Learned estimates of DFT results for materials that may not exist (not calculations).

Calculations on the Al(111)/TiSi(001) (FeB structure) interface with ML-r²SCAN+rVV10 (remark: this method failed a lab check) yield a work of separation W$_{sep}$ of 2.3 J m-2.

Calculations on the V(110)/WB(112) (α-MoB structure) interface with ML-r²SCAN+rVV10 (remark: this method failed a lab check) yield a work of separation W$_{sep}$ of 5.3 J m-2.

Calculations on the Ti(0001)/VB(111) (CrB structure) interface with ML-r²SCAN+rVV10 (remark: this method failed a lab check) yield a work of separation W$_{sep}$ of 5.2 J m-2.

With ML-r²SCAN+rVV10, we obtain for the Cu(111)/TiSi(210) (FeB structure) interface (remark: this method failed a lab check) a work of separation W$_{sep}$ of 3.0 J m-2.

With ML-r²SCAN+rVV10, we obtain for the Zr(0001)/ScB$_{2}$(10−11) (aluminium diboride structure) interface (remark: this method failed a lab check) a work of separation W$_{sep}$ of 3.6 J m-2.

Calculations on Ta(110) on Y-ended YB2(0001) (aluminium diboride structure) with ML-r²SCAN+rVV10 (remark: this method failed a lab check) yield a work of separation W$_{sep}$ of 3.3 J m-2.

With ML-r²SCAN+rVV10, we obtain for the Ir(111)/YAlO$_{3}$(010) (orthorhombic perovskite structure) interface (remark: this method failed a lab check) a work of separation W$_{sep}$ of 2.0 J m-2.

With ML-r²SCAN+rVV10, we obtain for Pd(001) on Zr-ended ZrB2(0001) (aluminium diboride structure) (remark: this method failed a lab check) a work of separation W$_{sep}$ of 5.6 J m-2.